Approximate values from a learned model for real and hypothetical materials.

- AgCaF$_{3}$ (space group #62): ML-r2SCAN meta-GGA (remark: without LO-TO splitting) highest-frequency Γ mode without LO–TO splitting 440 cm-1
- YRhSe$_{3}$ (space group #62): ML-r2SCAN meta-GGA high-frequency dielectric constant ε$_{∞}$ (r2SCAN) 16
- R-3m KLaTe2(0001) on R-3 Y6WO12(10-11): ML-r²SCAN+rVV10 with HSE06 band edges valence band offset of KLaTe$_{2}$ with respect to Y$_{6}$WO$_{12}$ 2.7 eV
- R-3m AgScO2(0001) on P-4m2 InGaP2(112) [zincblende (110)]: ML-r²SCAN+rVV10 (remark: this method failed a lab check) ideal work of separation 1.6 J/m²
- CrO$_{3}$ (chromium trioxide) (space group #40), Bi-on-Cr substitution (BiCr): ML-r²SCAN+rVV10 with HSE06 band edges (remark: further charges may be stable) donor level (1+/0) above E$_{v}$ 1.5 eV
- YFe$_{5}$As (001) (space group #129): ML-BEEF-vdW, on RPBE's structures energy of adsorption E$_{ad}$ of nitrogen at the BEEF-vdW level -1.0 eV
- Zr$_{3}$Ni$_{8}$Zn (11$\bar{2}$0) (space group #160): an ML model of the study of adsorption in HSE06 (starting from r²SCAN's structures) ΔE$_{ads}$(OH) at the HSE06 level -1.8 eV
- Ir$_{3}$Ni (space group #225): ML-r2SCAN meta-GGA E$_{f}$ 0.1 eV atom⁻¹